Estimated by a model fitted to DFT

Task: estimate the ML-predicted HSE06 result for an O interstitial neighboring Ta replacing C in 4H-carborundum.
Answer: binding energy (positive if they attract) (Fermi level at mid-gap) 0.99 eV

Task: estimate the ML-predicted HSE06 result for Li on Hf's site next to interstitial Cr in HfO2 (Pca21) (remark: shallow levels aren't counted).
Answer: transition level above valence band (+3/+1) 0.98 eV

Task: estimate the surrogate HSE06 result for Zr replacing Al neighboring Mn replacing Al in wurtzite aluminium nitride (P6_3mc, hexagonal).
Answer: binding energy (positive if they attract) (Mn_Al(+1) + Zr_Al(+1) → Mn_Al–Zr_Al(+2)) -0.34 eV

Task: estimate the surrogate HSE06 result for Zn replacing Al neighboring Fe replacing Al in α-aluminum(III) oxide.
Answer: binding energy (positive if they attract) (Fe_Al(-1) + Zn_Al(-1) → Fe_Al–Zn_Al(-2)) -0.4 eV

Q: What does ML-HSE06 give for a Co interstitial neighboring Pd on a lattice site in c-elemental silicon (remark: shallow levels aren't counted)?
A: The transition level above valence band (0/-1) is 0.89 eV.

Q: What does ML-HSE06 give for O migration by the vacancy mechanism in Ge (Fd-3m) (diamond-cubic, on Ge's site, paired with a vacancy of Ge, charge -1)?
A: The migration barrier is 1.26 eV.

Task: estimate the estimated HSE06 result for Na replacing Hf neighboring B replacing Zr in hafnium zirconate (Pc, monoclinic) (atomically ordered alloy) (remark: shallow levels aren't counted).
Answer: transition level below conduction band (-1/-2) 4.17 eV

Task: estimate the estimated HSE06 result for a N interstitial neighboring La replacing Zr in monoclinic zirconium(IV) oxide.
Answer: binding energy (positive if they attract) (La_Zr(-1) + N_i(-2) → La_Zr–N_i(-3)) -0.06 eV